# Neural-network predictions (not simulated directly)

1. InPd6Ga (C2/m), (001) surface: ML-RPBE adsorption energy of H by RPBE -0.30 eV
2. PbI2(0001) [4H polytype]/rhombohedral Al2O3(01-12) heterointerface: ML-r²SCAN+rVV10 with HSE06 band edges valence offset (film less substrate) 1.48 eV
3. crystalline Ti3Mo–a-ZrO2 interface: ML-r2SCAN (remark: a learned potential made the glass; this method failed a lab check) effective work function 3.60 eV
4. SrHfO3(010)/LaP(100) heterointerface: ML-r²SCAN+rVV10 with HSE06 band edges valence offset (film less substrate) -3.63 eV
5. monolayer MoSi2N4 on Bi(0001): ML-r²SCAN+rVV10 unrelaxed work of separation 0.24 J/m²
6. yttrium silver tin antimonide (YAgSnSb) (P4/nmm): ML-r2SCAN bulk modulus 68 GPa
7. BaNb2O6(001)/NaErS2(10-14) heterointerface: ML-r²SCAN+rVV10 with HSE06 band edges (remark: 4f levels left out) valence offset (film less substrate) -2.45 eV
8. BL VGeTe3: ML-r²SCAN+rVV10 (remark: this method failed a lab check) work of separation 0.299 J/m²
9. yttrium lutetium titanium nitride (Y5LuTi5N8) (R3): ML-r2SCAN bulk modulus 155 GPa
10. Pt-Ag-In compound Pt2AgIn4 (R-3m), (01-15) face: ML-RPBE adsorption energy of CO by RPBE -0.67 eV
11. lithium iron nitride (LiFe2N2) (P-4m2), neutral N vacancy defect (Vac(N)), N-rich limit: ML-r2SCAN formation energy 1.47 eV
12. Zr6Mo6PbC3N12 (P212121): ML-r2SCAN estimated band gap 0.00 eV
13. interface of In0.875Al0.0625Ga0.0625P with Al0.6875Ga0.3125As0.625Sb0.375, (001) orientation, at the in-plane lattice constant of AlSb: ML-HSE06 + SOC (remark: this method failed a lab check) hole barrier from the first layer into the second -0.36 eV
14. Ta-Ni-Hg compound Ta2NiHg (P4/nmm), (112) face: ML-r2SCAN work function 4.33 eV
15. amorphous Na0.94Nb0.06O0.62: ML-r²SCAN+rVV10 (remark: a learned potential made the glass) formation energy -1.75 eV/atom
16. C12I14N4S2 (P-1): ML-r²SCAN+rVV10 mean electron effective mass 3.3 electron masses
17. hexagonal MoTe2(0001) on ZnGa2S4(100): ML-r²SCAN+rVV10 (remark: this method failed a lab check) work of separation 0.16 J/m²
18. interface of PbTiO3 with SrxCa1−xHfO3 (x = 0.5), (001) orientation, at the in-plane lattice constant of Sr0.5Pb0.5SnO3: an ML model of a dielectric-dependent hybrid + SOC (remark: this method failed a lab check) electron barrier from the first layer into the second 2.66 eV
19. bismuth copper oxide (BiCuO2) (P2_1/m), Sn on the Bi site (Sn(Bi)): ML-r²SCAN+rVV10 with HSE06 band edges (remark: further charges may be stable) transition level above valence band (0/-1) 1.26 eV
20. amorphous Sn0.66Ga0.22Zn0.12O1.77: ML-r²SCAN+rVV10 (remark: a learned potential made the glass) Young's modulus 127 GPa
21. Ti6Nb2Cr4PC8 (Cm): ML-r2SCAN estimated band gap 0.00 eV
22. Li2MgCdAs2 (P-4m2): ML-HSE06, on the structure from r²SCAN+rVV10 electronic permittivity in HSE06 8.4
23. rubidium silver antimonide (Rb3Ag3Sb2) (R-3m), (01-15) face, from the bulk band edges: ML-r²SCAN+rVV10 ionization potential 3.39 eV
24. amorphous Se76Al15La9 oxide: an ML model of a learned potential density 3.75 g/cm³
25. amorphous La0.56Ba0.22W0.22O1.72: ML-r²SCAN+rVV10 (remark: a learned potential made the glass) density 6.18 g/cm³
26. bismuth iodide (BiI3) (R-3), Mg on the Bi site (Mg(Bi)): ML-r²SCAN+rVV10 with HSE06 band edges (remark: further charges may be stable) transition level above valence band (0/-1) 0.74 eV
27. crystalline Ta3ZrN4–a-ZrO2 interface, with 7 interfacial O atoms per nm²: ML-r2SCAN (remark: a learned potential made the glass) unrelaxed work of separation 4.57 J/m²
28. La2SiO5 (P2_1/c): ML-HSE06 estimated band gap 6.34 eV
29. AlGaN2(0001)–VH2 interface: ML-r²SCAN with HSE06 band edges (remark: this method failed a lab check) electron barrier 1.52 eV
30. amorphous Nb0.42Si0.58 (2.342 g/cc): ML-r²SCAN+rVV10 (remark: a learned potential made the glass) Young's modulus 169 GPa
31. AgAlP2Se6 (Pbca), (001) face: ML-RPBE adsorption energy of OH by RPBE 1.27 eV
32. Co3Ni3Sn3Te8S4 (R-3m): ML-r²SCAN+rVV10 plasma frequency 1.88 eV